Machine-learning estimates, not calculations

{"formula": "4H-SiC", "case": "W hopping between interstitial positions, 3+ charge state", "xc": "surrogate r2SCAN", "migration barrier [eV]": 2.26}